| crystal | space group | case | method | ionization potential [eV] |
|---|---|---|---|---|
| Ca₂Fe₂LiN₃(201̄) slab | C2/c | from the bulk band edges | ML-DFT (r2SCAN) | 2.46 |
| SrZrSiO5 | C2/c | (100) surface, from the bulk band edges | ML-DFT (r2SCAN) | 6.71 |